Estimated by a model fitted to DFT

| formula | symmetry | system | theory | result |
|---|---|---|---|---|
| 4H-silicon carbide | - | manganese–vacancy pair moving on the carbon sublattice, q=-2 | surrogate HSE06 hybrid DFT | migration barrier 4.04 eV |
| monoclinic hafnium oxide | P2_1/c, #14 | manganese-strontium pair (Mn_Hf–Sr_Hf) | ML-predicted HSE06 hybrid DFT | Eb (> 0 is attractive) for (Mn_Hf-Sr_Hf)^4- from Mn_Hf^2- + Sr_Hf^2- -0.69 eV |
| monoclinic ZrO2 | P21/c | C on Zr's site next to Ta on Zr's site | estimated HSE06 hybrid DFT | Eb (> 0 is attractive) for Fermi level at the host's own trapped hole's level -0.09 eV |
| alpha-Al2O3 | R-3c | Mo on Al's site next to Y on Al's site | ML-estimated HSE06 hybrid DFT | Eb (> 0 is attractive) for (Mo_Al-Y_Al)^2- from Mo_Al^2- + Y_Al^0 0.59 eV |
| hexagonal gallium nitride | - | molybdenum-chromium pair (Mo_Ga–Cr_i) | ML-HSE06 hybrid DFT | Eb (> 0 is attractive) for Fermi level at the valence band maximum -2.88 eV |